Machine-learning estimates, not calculations

4H-CSi, chlorine replacing silicon next to vanadium replacing silicon; estimated HSE06; binding energy E_b (Cl_Si^{×} + vanadium_Si′ ⇌ (Cl_Si-vanadium_Si)′, positive if bound) 0.72 eV
baddeleyite-type HfO2, Lu_Hf-Sn_Hf complex; ML-predicted HSE06; binding energy E_b (E_F at the CBM, positive if bound) -0.32 eV
θ-Al2O3 (C2/m), interstitial niobium diffusion, q=+4; ML-predicted r2SCAN; migration barrier 1.77 eV
ZrO2 (P21/c), Al migration by the vacancy mechanism, monoclinic, on Zr's site, paired with a vacancy of Zr, charge -5; estimated HSE06; migration barrier 2.28 eV